About these data: all values are estimated by a machine-learned model of the named method and are neither calculated nor measured. Some random noise has been added.

The short answer is that the ML-r2SCAN dopant segregation energy (positive if the dopant prefers the semiconductor interior to every interface site) for the beryllium-on-Si substitution at the interface of HfH$_2$ on Si(001) (remark: an idealized interface) is -2.3 eV.
For the separation energy per unit area (after relaxation, impurity kept on the side that minimizes the energy) of In(101) bonded to NiSi$_2$(110) (fluorite structure) with 1/2 ML of oxygen in between (remark: not checked against measurements), ML-r2SCAN yields about 0.6 J/m2.
Q: What is the ML-r²SCAN+rVV10 relaxed separation work for the Ir(111)/ZrO$_2$(111) (baddeleyite structure) junction incorporating a sheet density of 1.0e15 chlorine atoms per cm² (remark: this method failed a lab check: a work of adhesion's change between two substrates)? A: 0.4 J/m2.
ML-HSE06 | a nearest-neighbor Ta<sub>Ge</sub>–C<sub>i</sub> pair in zinc blende Si<sub>0.5</sub>Ge<sub>0.5</sub> (F-43m, atomically ordered alloy) | pair binding energy (neutral defects, positive = bound) | 2.9 eV
Question: For the V_{O}-Pd_{N} complex in sinoite (disilicon dinitride oxide), what is the complex binding energy for neutral pair from neutral constituents (energy cost of separating the pair) in ML-HSE06? Answer: 2.5 eV.
ML-r²SCAN+rVV10 puts the separation energy per unit area (after relaxation, impurity kept on the side that minimizes the energy) for B-terminated VB$_2$(0001) (aluminium diboride structure) coated with Ru(0001), with a sheet density of 9.3e14 chlorine atoms per cm² at the boundary (remark: this method has passed no lab check, and failed one on pairs that react) at 0.55 J/m2.
In ML-HSE06, the complex binding energy for neutral pair from neutral constituents (energy cost of separating the pair) associated with a pair made of a Ru interstitial defect and a Ba substitutional on Ge in zinc-blende Si0.5Ge0.5 (F-43m, cubic, an ordered alloy) is 2.8 eV.
The entry for a N-for-P substitution next to a Zn interstitial in zinc-blende indium phosphide (#216) records the ML-HSE06 binding energy of the complex (neutral pair from neutral constituents, > 0 is attractive) as about 0.76 eV.
Property: binding energy (positive if they attract) (between neutral defects); system: a pair made of a substitutional indium impurity at the zirconium site and a native oxygen interstitial in monoclinic ZrO₂ (#14); ML-HSE06 value: 0.3 eV.
For an extra oxygen atom between lattice sites sitting between the Er$_3$Si$_5$ (AlB2 type with ordered vacancies) film and the Si(110) surface (remark: an idealized interface), ML-r2SCAN gives the best-site segregation energy as -1.1 eV.
For O(i)-S(i) in zircon-type ZrSiO4, the ML-HSE06 binding energy of the complex (energy cost of separating the pair) for neutral pair from neutral constituents is 1.47 eV.
